# Properties predicted by machine learning for possibly hypothetical materials (not first-principles results)

Compound & Method & Remark & Adhesion energy W$_{ad}$ (capped at twice the metal's surface energy) [J/m2] \\
\hline
V(110) on ThO2(111) (fluorite structure) & ML-r²SCAN+rVV10 & this method failed a lab check & 1.9 \\
Pt(111) deposited on BaO(110) & ML-r²SCAN+rVV10 & this method failed a lab check & 1.4 \\